Surrogate-model predictions

{"compound": "baddeleyite-type HfO2", "system": "silicon-for-hafnium substitution adjacent to an interstitial carbon atom (Si_Hf–C_i)", "method": "ML-DFT-HSE06", "remark": "shallow levels aren't counted", "(4+/2+) level relative to the valence band maximum [eV]": 2.6}